formula  theory  remark  result
β-(AlxGa1−x)2O3 (x = 0.125)/β-Ga2O3 heterojunction, coherently strained to (001)-oriented β-Al0.75In0.5Ga0.75O3  an ML model of a dielectric-dependent hybrid+SOC  this method failed a lab check  conduction band lineup (β-Ga2O3 measured from β-Al0.25Ga1.75O3) -0.18 eV
KTaO3/CaxPb1−xZrO3 (x = 0.5) heterojunction, coherently strained to (001)-oriented SrTiO3  an ML model of a dielectric-dependent hybrid+SOC  this method failed a lab check  conduction band lineup (Ca0.5Pb0.5ZrO3 measured from KTaO3) 1.77 eV
K0.5Ag0.5Nb0.75Sb0.25O3/SrxPb1−xTiO3 (x = 0.5) heterojunction, coherently strained to (001)-oriented Sr0.5Pb0.5TiO3  an ML model of a dielectric-dependent hybrid+SOC  this method failed a lab check  conduction band lineup (Sr0.5Pb0.5TiO3 measured from K0.5Ag0.5Nb0.75Sb0.25O3) 0.58 eV
β-Al1.25In0.25Ga0.5O3/β-(AlxGa1−x)2O3 (x = 0.75) heterojunction, coherently strained to (001)-oriented β-Ga2O3  an ML model of a dielectric-dependent hybrid+SOC  this method failed a lab check  conduction band lineup (β-Al1.5Ga0.5O3 measured from β-Al1.25In0.25Ga0.5O3) 0.60 eV
PbZrO3/CaSnO3 heterojunction, coherently strained to (001)-oriented BaTiO3  an ML model of a dielectric-dependent hybrid+SOC  this method failed a lab check  conduction band lineup (CaSnO3 measured from PbZrO3) 0.05 eV
β-Al0.5In0.5GaO3/β-In0.25Ga1.75O3 on β-Al0.75In0.5Ga0.75O3(−201)  an ML model of a dielectric-dependent hybrid+SOC  this method failed a lab check  conduction band lineup (β-In0.25Ga1.75O3 measured from β-Al0.5In0.5GaO3) -0.22 eV
BiAlO3/NaTaO3 heterojunction, coherently strained to (001)-oriented LaAlO3  an ML model of a dielectric-dependent hybrid+SOC  this method failed a lab check  conduction band lineup (NaTaO3 measured from BiAlO3) 0.42 eV
SrTiO3/YScO3 heterojunction, coherently strained to (001)-oriented Ca0.5Pb0.5Zr0.5Ge0.5O3  an ML model of a dielectric-dependent hybrid+SOC  this method failed a lab check  conduction band lineup (YScO3 measured from SrTiO3) 3.05 eV